Machine-learning estimates, not calculations

HfO2 (Pca21), Si on O's site next to interstitial F by surrogate HSE -> complex binding energy (positive means attraction) for (Si_O–F_i)^{3-} formed from Si_O^{2-} + F_i^{-} 0.36 eV
4H-carborundum, Sc–O complex (Sc_Si–O_i) by surrogate HSE -> complex binding energy (positive means attraction) for (Sc_Si–O_i)^{3-} formed from Sc_Si^{-} + O_i^{2-} -0.15 eV